Rough figures, taken from calculations and perturbed at random.

System: Te migration by the vacancy mechanism in SiC (P63mc, 4H, on Si's site, paired with a vacancy of Si, charge -2); functional: approximate DFT-r2SCAN; energy barrier for migration within the (0 0 1) plane: 4.13 eV.
For rhombohedral LaCuO₃(011̄2) on tetragonal ZrS(001), approximate r2SCAN+rVV10 gives the interface separation energy as about 2.13 J/m^2.
Our approximate r2SCAN+rVV10 with HSE06 band edges estimate of the conduction band discontinuity ΔE_c (positive if higher in the top layer) for the WTeSe/PtSTe vdW heterojunction is -0.2 eV.
The approximate DFT-HSE06 number for the binding energy E_b (Fermi level at the host's own trapped hole's level, > 0 is attractive) of a complex of Hf on the Ga site and a vacancy on the Ga sublattice in monoclinic Ga₂O₃ (remark: the host may rearrange around Hf_Ga–v_Ga(+1); Hf_Ga–v_Ga can rearrange into a lower defect; v_Ga(+2) can rearrange into a lower defect; the host may rearrange around v_Ga(+2); v_Ga can rearrange into a lower defect) is -1.76 eV.
At the approximate HSE06 + SOC level, the valence band discontinuity ΔE_v (positive if higher in the first layer) for the In₀.₆₂₅Al₀.₀₆₂₅Ga₀.₃₁₂₅As/In₀.₂₅Ga₀.₇₅As₀.₅₆₂₅Sb₀.₄₃₇₅ heterojunction, strained to InP (001) is -0.74 eV.
We consider the MoSSe/PtTeS vdW heterojunction, for which the approximate r2SCAN+rVV10 with HSE06 band edges conduction band discontinuity ΔE_c (positive if higher in the top layer) is about 1.67 eV.
For a complex of substitutional N and a C interstitial in C (Fd3̄m, cubic), we find the approximate DFT-HSE06 E_CBM - E(0/1−) to be about 1.18 eV.
Using approximate r2SCAN (VASP, relaxed, k points: 4, spin orbit: False), we find that the E_seg (bulk → site) for the indium dopant replacing silicon at site 1 of atomic plane 4 (coordinated by 4 Si) at the interface between silicon and amorphous Pt₀.₅₀Si₀.₅₀, sample 1 is 0.0 eV.
For a system consisting of a complex of O on the N site and O on the N site in w-AlN, the approximate DFT-HSE06 metastable E(2+/1+) - E_VBM is about 3.56 eV.
With approximate PBE0, the binding energy E_b ((Al_Hf–V_O)¹⁺ from Al_Hf¹⁻ + V_O²⁺, > 0 is attractive) for a complex of Al on the Hf site and a vacancy on the O sublattice in ordered Hf₀.₅Zr₀.₅O₂ (Pc, monoclinic, an ordered alloy) is about 1.42 eV.
We consider the ZnₓCd₁₋ₓSe (x = 0.6875)/ZnS₀.₀₆₂₅Se₀.₄₃₇₅Te₀.₅ heterojunction, strained to MgS₀.₄₃₇₅Se₀.₅₆₂₅ (001), for which the approximate HSE06 + SOC valence band discontinuity ΔE_v (positive if higher in the first layer) is -0.65 eV.
